ML estimates for real and hypothetical materials (not calculations):

an ML model of the study of a defect (r²SCAN, against HSE06's band edges) predicts that a beryllium substitutional on aluminum in Al₂GeTe [#122] (remark: further charges may be stable) has a formation energy of the defect with the Fermi level at mid-gap, under growth conditions that favour it of 0.63 eV.

ML-r²SCAN with HSE06 band edges gives a carbon substitutional on phosphorus in Ag₂P₇ [#12] (at the allowed chemical potentials that minimize its formation energy) (remark: further charges may be stable) an E_form (E_F at midgap) of 1.70 eV.

an ML model of the study of a defect (r²SCAN, against HSE06's band edges) gives hydrogen at an interstitial site in ruthenium diselenide (RuSe₂) [#58] (remark: further charges may be stable) a formation energy of the defect with the Fermi level at mid-gap, under growth conditions that favour it of 1.73 eV.

ML-r²SCAN+rVV10 with HSE06 band edges predicts that a magnesium substitutional on indium in AgZnInSe₃ [#8] (at the allowed chemical potentials that minimize its formation energy) (remark: further charges may be stable) has an E_form (E_F at midgap) of 0.26 eV.

ML-r²SCAN+rVV10 with HSE06 band edges gives a lithium substitutional on magnesium in MgIn₂SnAs₄ [#121] (at the allowed chemical potentials that minimize its formation energy) (remark: further charges may be stable) an E_form (E_F at midgap) of 0.64 eV.

ML-r²SCAN+rVV10 with HSE06 band edges predicts that Ir on Se's site in SiAs4Se8 [P-1] (in the growth that favours it most) (remark: further charges may be stable) has an E_form (E_F at midgap) of 2.65 eV.

an ML model of the study of a defect (r²SCAN+rVV10, against HSE06's band edges) predicts that Sn on In's site in In3AlAs4 [P-43m] (remark: further charges may be stable) has a formation energy of the defect with the Fermi level at mid-gap, under growth conditions that favour it of -0.15 eV.

ML-r²SCAN with HSE06 band edges gives a native sulfur interstitial in Ca₅OS₄ [#150] (at the allowed chemical potentials that minimize its formation energy) (remark: further charges may be stable) an E_form (E_F at midgap) of 2.01 eV.

ML-r²SCAN with HSE06 band edges gives a cesium vacancy in Cs₃TeO₃F₃ [#146] (at the allowed chemical potentials that minimize its formation energy) (remark: further charges may be stable) an E_form (E_F at midgap) of 0.93 eV.

ML-r²SCAN with HSE06 band edges predicts that an aluminum substitutional on hydrogen in RbH₂AsO₃Se [#8] (at the allowed chemical potentials that minimize its formation energy) (remark: further charges may be stable) has an E_form (E_F at midgap) of 2.99 eV.

ML-r²SCAN+rVV10 with HSE06 band edges predicts that a sulfur substitutional on arsenic in silicon diarsenide (SiAs₂) [#55] (at the allowed chemical potentials that minimize its formation energy) (remark: further charges may be stable) has an E_form (E_F at midgap) of 1.03 eV.

ML-r²SCAN with HSE06 band edges predicts that O vacancy in Na2HfSi3O9 [Pmn21] (in the growth that favours it most) (remark: further charges may be stable) has an E_form (E_F at midgap) of 0.89 eV.

ML-r²SCAN with HSE06 band edges gives an aluminum substitutional on beryllium in BaBe₂Ge₂O₇ [#31] (at the allowed chemical potentials that minimize its formation energy) (remark: further charges may be stable) an E_form (E_F at midgap) of -0.06 eV.

ML-r²SCAN with HSE06 band edges gives a native potassium interstitial in K₃USn₂Se₆ [#12] (at the allowed chemical potentials that minimize its formation energy) (remark: further charges may be stable) an E_form (E_F at midgap) of 1.36 eV.

ML-r²SCAN with HSE06 band edges gives Mg on Hf's site in HfOSe [P213] (in the growth that favours it most) (remark: further charges may be stable) an E_form (E_F at midgap) of 1.12 eV.

ML-r²SCAN with HSE06 band edges gives interstitial H in LaVO4 [I41/amd] (in the growth that favours it most) (remark: further charges may be stable) an E_form (E_F at midgap) of 0.12 eV.